At the ML-r2SCAN+rVV10 level, CsLiSe4W [P4_2/m] (for T = 300 K) shows a monoisotopic lattice thermal conductivity of 0.6 W/(m K). According to ML-r2SCAN+U, Cu2O8Pb3 [C2/m] (for T = 300 K) has a monoisotopic lattice thermal conductivity of 6 W/(m K). At the ML-DFT (r2SCAN) level, Zn4SiO6 [R-3c] (at 300 K) shows a monoisotopic lattice thermal conductivity of 4 W/(m K). According to ML-DFT (r2SCAN), AlAsSe4 [P3221] has a directionally averaged lattice thermal conductivity κ_l at 300 K for a monoisotopic composition (Peierls–Boltzmann equation, r2SCAN) of 1.4 W/(m K).